Estimates for ideal, clean interfaces

NdGa₂(0001) on Re(0001)
functional: ML-estimated r2SCAN+rVV10
work of separation: 3.6 J m-2

CuAlS₂(110) on BaSnO₃(110)
functional: ML-estimated r2SCAN+rVV10
work of separation: 1.6 J m-2